Crystal & Symmetry & Case & Functional & Remark & Transition level above valence band (+1/0) [eV] \\
\hline
V$_2$Ir$_2$GaSb & I$\bar{4}$2d & Vac$_{Sb}$ & ML-r²SCAN with HSE06 band edges & further charges may be stable & 0.6 \\
Zn$_2$AlO$_2$N & Cmc2$_1$ & F$_{O}$ & ML-hybrid DFT (HSE06) & further charges may be stable & 3.3 \\
ThNbN3 & Cmcm & S on N's site & ML-r²SCAN+rVV10 with HSE06 band edges & further charges may be stable & 1.7 \\
Li$_2$PbO$_2$ & I4/mmm & Bi$_{Pb}$ & ML-hybrid DFT (HSE06) & further charges may be stable & 2.3 \\